Machine-learning estimates, not calculations

{"formula": "Fm-3m TaN(100) on Fm-3m Ir2P(100)", "xc": "surrogate r2SCAN+rVV10", "ideal work of separation (W_sep) [J/m^2]": 4.66}
{"formula": "W (110) on top of MgF2 (101)", "xc": "surrogate r2SCAN+rVV10", "remark": "this method failed a lab check: a work of adhesion's change between two substrates", "separation work [J/m^2]": 0.78}
{"formula": "film of TaN (10-10) [P-6m2] on tetragonal Nb5Si3 (100)", "xc": "surrogate r2SCAN+rVV10", "ideal work of separation (W_sep) [J/m^2]": 2.57}
{"formula": "film of orthorhombic SrZnO2 (100) on rhombohedral CdCl2 (0001)", "xc": "surrogate r2SCAN+rVV10", "ideal work of separation (W_sep) [J/m^2]": 0.24}
{"formula": "film of CsCl-type PrCd (111) on tetragonal ZrH2 (101)", "xc": "surrogate r2SCAN+rVV10", "ideal work of separation (W_sep) [J/m^2]": 1.49}
{"formula": "Pnma HfSi(210) on I-42m Zr3GeO8(001)", "xc": "surrogate r2SCAN+rVV10", "remark": "this method failed a lab check: work of separation", "ideal work of separation (W_sep) [J/m^2]": 1.98}
{"formula": "I4/mmm ZrH2(101) on P42/mnm MoO2(100)", "xc": "surrogate r2SCAN+rVV10", "ideal work of separation (W_sep) [J/m^2]": 1.91}
{"formula": "film of fluorite-type PtIn2 (111) on cubic C (111)", "xc": "surrogate r2SCAN+rVV10", "remark": "this method failed a lab check: work of separation", "ideal work of separation (W_sep) [J/m^2]": 2.37}
{"formula": "I4/mmm Pt2Si(112) on P6/mmm NdGa2(0001)", "xc": "surrogate r2SCAN+rVV10", "ideal work of separation (W_sep) [J/m^2]": 3.26}
{"formula": "Pmmn Cu3Al(001) on Pna21 MgSiN2(120)", "xc": "surrogate r2SCAN+rVV10", "remark": "this method failed a lab check: work of separation", "ideal work of separation (W_sep) [J/m^2]": 2.45}
{"formula": "film of cubic SrPd2 (100) on cubic KTaO3 (110)", "xc": "surrogate r2SCAN+rVV10", "remark": "this method failed a lab check: work of separation", "ideal work of separation (W_sep) [J/m^2]": 1.26}
{"formula": "film of tetragonal FePt (101) on tetragonal ZrO2 (100)", "xc": "surrogate r2SCAN+rVV10", "remark": "this method failed a lab check: work of separation", "ideal work of separation (W_sep) [J/m^2]": 1.12}
{"formula": "Ir (001) on top of LaB6 (111)", "xc": "surrogate r2SCAN+rVV10", "remark": "this method has passed no lab check, and failed one on pairs that react", "separation work [J/m^2]": 3.62}
{"formula": "Fm-3m TiC(100) on Fd-3m Ti2C(100)", "xc": "surrogate r2SCAN+rVV10", "ideal work of separation (W_sep) [J/m^2]": 4.59}
{"formula": "film of tetragonal NbAs (001) on kagome CoSn (20-21)", "xc": "surrogate r2SCAN+rVV10", "ideal work of separation (W_sep) [J/m^2]": 3.36}
{"formula": "film of α-Pt2Si (100) on β-W (110)", "xc": "surrogate r2SCAN+rVV10", "ideal work of separation (W_sep) [J/m^2]": 4.4}
{"formula": "film of L12 VRh3 (110) on SiC (110) [F-43m]", "xc": "surrogate r2SCAN+rVV10", "remark": "this method failed a lab check: work of separation", "ideal work of separation (W_sep) [J/m^2]": 3.81}
{"formula": "I4/mmm In(001) on I41/a CaMoO4(112)", "xc": "surrogate r2SCAN+rVV10", "remark": "this method failed a lab check: work of separation", "ideal work of separation (W_sep) [J/m^2]": 0.45}
{"formula": "film of B2 YAg (100) on tetragonal MoSi2 (001)", "xc": "surrogate r2SCAN+rVV10", "ideal work of separation (W_sep) [J/m^2]": 3.68}
{"formula": "Ga (010) on top of polar orthorhombic hafnia-structured HfO2 (210)", "xc": "surrogate r2SCAN+rVV10", "remark": "this method failed a lab check: a work of adhesion's change between two substrates", "separation work [J/m^2]": 0.93}
{"formula": "film of cubic BaMoO3 (110) on cubic RbBr (110)", "xc": "surrogate r2SCAN+rVV10", "remark": "this method failed a lab check: work of separation", "ideal work of separation (W_sep) [J/m^2]": 0.66}
{"formula": "film of cubic BaMoO3 (100) on cubic NaBr (110)", "xc": "surrogate r2SCAN+rVV10", "remark": "this method failed a lab check: work of separation", "ideal work of separation (W_sep) [J/m^2]": 0.86}
{"formula": "film of tetragonal Zr3Si (110) on tetragonal CoPt (100)", "xc": "surrogate r2SCAN+rVV10", "ideal work of separation (W_sep) [J/m^2]": 5.15}
{"formula": "film of FeB-type ZrGe (010) on cubic CaS (100)", "xc": "surrogate r2SCAN+rVV10", "remark": "this method failed a lab check: work of separation", "ideal work of separation (W_sep) [J/m^2]": 0.74}
{"formula": "film of cubic YZn (110) on monoclinic Zn2V2O7 (110)", "xc": "surrogate r2SCAN+rVV10", "remark": "this method failed a lab check: work of separation", "ideal work of separation (W_sep) [J/m^2]": 2.26}
{"formula": "R32 Ni3Se2(10-11) on P4/nmm InBi(001)", "xc": "surrogate r2SCAN+rVV10", "ideal work of separation (W_sep) [J/m^2]": 0.57}
{"formula": "Fd-3m Pd13Te3(111) on Cmce Ga(100)", "xc": "surrogate r2SCAN+rVV10", "ideal work of separation (W_sep) [J/m^2]": 3.17}
{"formula": "film of cubic LuMg (100) on orthorhombic HfSi2 (021)", "xc": "surrogate r2SCAN+rVV10", "ideal work of separation (W_sep) [J/m^2]": 3.09}
{"formula": "film of rhombohedral HgIn (01-12) on orthorhombic Cd2GeAs4 (001)", "xc": "surrogate r2SCAN+rVV10", "remark": "this method failed a lab check: work of separation", "ideal work of separation (W_sep) [J/m^2]": 0.72}
{"formula": "film of tetragonal Pd4Se (001) on monoclinic ZrSe3 (101)", "xc": "surrogate r2SCAN+rVV10", "remark": "this method failed a lab check: work of separation", "ideal work of separation (W_sep) [J/m^2]": 1.78}
{"formula": "film of L12 VIr3 (110) on rhombohedral YOF (0001)", "xc": "surrogate r2SCAN+rVV10", "remark": "this method failed a lab check: work of separation", "ideal work of separation (W_sep) [J/m^2]": 0.7}
{"formula": "Fm-3m Au(100) on R-3m Ba3Nb2O8(01-12)", "xc": "surrogate r2SCAN+rVV10", "remark": "this method failed a lab check: work of separation", "ideal work of separation (W_sep) [J/m^2]": 0.55}